Surrogate-model predictions

compound  system  functional  remark  ε(+1/0) − E_V [eV]
monoclinic HfO2  Be_Hf-In_Hf pair  ML-HSE06  shallow levels aren't counted  0.64